calcium manganese oxide Ca2Mn3O8 (C2/m) / ML-r2SCAN+U and HSE06 / optical permittivity ε_opt 4.88
potassium sodium gallium hydride KNaGa2H8 (P-1) / ML-HSE06 / optical permittivity ε_opt 2.72
magnesium manganese scandium oxide MgMnScO4 (P31m) / ML-r2SCAN+U and HSE06 / optical permittivity ε_opt 4.06
Sr2LiCuSe2F2 (P-4m2) / ML-HSE06 / optical permittivity ε_opt 4.35
cesium rubidium protactinium chloride Cs4Rb2Pa3Cl18 (C2) / ML-HSE06 / optical permittivity ε_opt 2.70
radium zinc niobium oxide Ra3ZnNb2O9 (P-3m1) / ML-r²SCAN / r2SCAN-calculated ε_inf 4.81
MgSiP2 (P-4m2) / ML-r²SCAN / optical permittivity ε_opt 7.85
C2O2Cl4 (P21/c) / ML-r²SCAN / optical permittivity ε_opt 2.49